Surrogate-model predictions

polar orthorhombic HfO2, nearest-neighbor pair of a Si atom occupying a Hf site and substitutional Sc on the Hf sublattice / ML-HSE06 / binding energy evaluated at the host's own trapped hole's level 0.37 eV